Surrogate-model predictions for real and hypothetical materials

Calculations on amorphous Ge11As4S67Te18 with ML-r²SCAN+rVV10 (remark: a learned potential made the glass) yield a ρ of 3.19 g/cm³. Calculations on C4H4Se2OS (P2_1/c) with ML-r²SCAN+rVV10 yield an average electron effective mass of 2.61 m_0. Calculations on P4/mmm NbRu(111) on F-43m GaAs(110) with ML-r²SCAN+rVV10 (remark: this method failed a lab check) yield a work of separation of 2.87 J m-2. With ML-DFT (r2SCAN), we obtain for the (012) surface of NaBaBP2 (Fmmm) (from the bulk band edges) an ionization potential (IP) of 3.69 eV. With ML-DFT (r2SCAN), we obtain for MgInRhO4 (P4122) an electronic contribution to the dielectric constant of 4.97. Calculations on B in Al at 750 K with ML-DFT (r2SCAN) yield a GB segregation free energy of -0.77 eV. Calculations on a film of P6_3/mmc MoSe2(0001) on R-3c Al2O3(11-23) with ML-r²SCAN+rVV10 with HSE06 band edges yield a valence band discontinuity ΔEv (positive if higher in MoSe2) of 1.79 eV. With ML-DFT (r2SCAN), we obtain for Zr3V5 (Cmcm) a bulk modulus B0 of 101 GPa.